Machine-learning estimates, not calculations

α-quartz SiO2 (P3221), Sb on Si's site next to interstitial C by ML-estimated HSE06 -> binding energy in the neutral charge state 2.26 eV
polar orthorhombic HfO2, nearest-neighbor pair of a nitrogen interstitial and substitutional sulfur on the oxygen sublattice by ML-predicted HSE06 (remark: shallow levels aren't counted) -> +5/+3 level, VBM-referenced 1.21 eV
cubic BN, hafnium substituting for boron next to lithium at a boron site by ML-predicted HSE06 -> stabilization energy of the pair in Hf_B(+1) + Li_B(0) → Hf_B–Li_B(+1) 1.35 eV
bixbyite In2O3, As atom at an interstitial site carrying total charge +1 by estimated r2SCAN -> migration barrier 1.14 eV
zinc-blende GaAs, complex of a Cu atom occupying a Ga site and an extra, interstitial Ni atom by ML-estimated HSE06 -> binding energy (positive if they attract) (Fermi level at mid-gap) 0.57 eV
wurtzite GaN (P63mc), Hf_Ga substitutional defect adjacent to a single P atom replacing N by surrogate HSE06 -> fixed-charge binding energy (q = +1) -0.22 eV
rutile SnO2, C_Sn-Co_i complex by surrogate HSE06 -> Fermi-level-dependent binding energy at mid-gap 1.45 eV
Si, Ti on interstitial sites with charge +2, diamond-cubic by ML-estimated r2SCAN -> diffusion barrier 1.56 eV